Within ML-r2SCAN+rVV10, Sc4Fe3Ge9N12 (I-42m) is found to have a Poisson ratio of 0.265. Within ML-r2SCAN+rVV10 with HSE06 band edges, a GaS(0001) [P63/mmc]/BaHI(001) [P4/nmm] stack is found to have a conduction offset (film less substrate) of -1.26 eV. Within ML-r2SCAN+rVV10, CsRb2Gd3Te6 (Pmm2) is found to have a volume of 38.6 Å³/atom. Within ML-r2SCAN with HSE06 band edges, the Va_Si defect in Ag2CdSiTe4 (I-42m) (at the defect's most favorable μ limit) (remark: further charges may be stable) is found to have a formation energy with Fermi level at valence band top (charge 0) of 1.85 eV.